Calculated results with some random noise added

| formula | space group | case | method | result |
|---|---|---|---|---|
| alpha-GaN | - | Ca occupying one Ga site and substitutional Sn on the Ga site on neighbouring sites | approximate HSE06 | binding energy (positive if they attract) (Ca_Ga(0) + Sn_Ga(+1) → Ca_Ga–Sn_Ga(+1)) 0.46 eV |
| monoclinic HfO2 | P21/c | nearest-neighbor pair of a Sr atom occupying a Hf site and In substituting for Hf | approximate HSE06 | fixed-charge binding energy for In_Hf(-1) + Sr_Hf(-2) → In_Hf–Sr_Hf(-3) -0.13 eV |
| HfZrO4 | Pc | substitutional Mg on the Hf site with La occupying one Hf site as its nearest neighbour, an ordered alloy | approximate HSE06 | binding energy (positive if they attract) (La_Hf(-1) + Mg_Hf(-2) → La_Hf–Mg_Hf(-3)) -0.27 eV |
| β-Ga2O3 | - | first-neighbour pair formed by substitutional Li on the Ga site and the Fe-on-Ga substitution | approximate HSE06 | reaction energy gain for Fe_Ga(+1) + Li_Ga(+1) → Fe_Ga–Li_Ga(+2) -0.14 eV |
| α-quartz SiO2 | P3221 | Ga on Si's site next to P on Si's site | approximate HSE06 | binding energy (Fermi level at mid-gap) 1.87 eV |
| diamond cubic Si | Fd-3m | Ge on Si's site next to a vacancy of Si | approximate HSE06 | neutral complex dissociation energy 0.12 eV |
| wurtzite AlN | - | complex of a gallium atom occupying an aluminum site and substitutional magnesium on the aluminum sublattice | approximate HSE06 | binding energy (positive if they attract) (Ga_Al(0) + Mg_Al(-1) → Ga_Al–Mg_Al(-1)) 0.37 eV |